Estimated by a model fitted to DFT

## strontium metatantalate (100) on calcium hydride bromide (001)
ML-r2SCAN+rVV10 results
ideal work of separation: 0.34 J m⁻²

## Fm-3m Pt(100) on Fm-3m InTe(111)
ML-r2SCAN+rVV10 results
ideal work of separation: 2.89 J m⁻²